1. Bi3 Ir3 Ti1 Zr2 [No. 119]: ML-r²SCAN hole effective mass m_h* 0.6 m₀
2. KLiYF5 [P21/c]: ML-r²SCAN hole effective mass m_h* 15 m₀
3. layered perovskite rubidium tetrafluoromanganate(II): ML-r²SCAN+U hole effective mass m_h* 27 m₀
4. As2 N8 O6 S6 Sr9 [No. 15]: ML-r²SCAN hole effective mass m_h* 7 m₀
5. barium tungstate [No. 88]: ML-r²SCAN hole effective mass m_h* 5 m₀
6. lithium scandium tetrafluoride [No. 88]: ML-r²SCAN hole effective mass m_h* 9 m₀
7. Cs3 Hf1 S7 Se1 Y3 [No. 2]: ML-r²SCAN+rVV10 hole effective mass m_h* 1.0 m₀
8. CaPbMg7Si7F48 [R3]: ML-r²SCAN hole effective mass m_h* 36 m₀
9. La4Sb3H3 [I-43d]: ML-r²SCAN hole effective mass m_h* 0.7 m₀
10. Ag2 Cl4 Cs1 Na1 [No. 23]: ML-r²SCAN+rVV10 hole effective mass m_h* 0.9 m₀
11. S1 Sn1 Te1 [No. 14]: ML-r²SCAN+rVV10, without spin-orbit coupling, averaged at 300 K, over all directions direction-averaged hole mass 1.0 m₀
12. elpasolite Cs₂LiGdBr₆: ML-r²SCAN+rVV10 hole effective mass m_h* 1.6 m₀
13. Sr7Ca3Er2Mo3O22 [P21]: ML-r²SCAN+rVV10 hole effective mass m_h* 8 m₀
14. Mo1 O24 Sc7 Y8 [No. 2]: ML-r²SCAN hole effective mass m_h* 19 m₀
15. Ca7HfSb6 [Ibam]: ML-r²SCAN hole effective mass m_h* 0.5 m₀
16. Cs6As7P7 [R3]: ML-r²SCAN+rVV10 hole effective mass m_h* 7 m₀
17. Co1 La2 O6 Sc1 [No. 14]: ML-r²SCAN hole effective mass m_h* 6 m₀
18. N4 Pa1 Sr2 Y1 [No. 10]: ML-r²SCAN hole effective mass m_h* 0.8 m₀
19. Al3 F28 K16 Rh1 [No. 216]: ML-r²SCAN hole effective mass m_h* 48 m₀
20. Bi2 Cs3 F9 [No. 150]: ML-r²SCAN hole effective mass m_h* 1.7 m₀
21. Co1 O2 Rb1 [No. 129]: ML-r²SCAN+U hole effective mass m_h* 3.0 m₀
22. Co30 Cu1 Ni1 O32 [No. 1]: ML-r²SCAN+U hole effective mass m_h* 9 m₀
23. Ge2 Hf1 O6 [No. 60]: ML-r²SCAN hole effective mass m_h* 4 m₀
24. Al1 F6 Tl1 V1 [No. 1]: ML-r²SCAN+U hole effective mass m_h* 41 m₀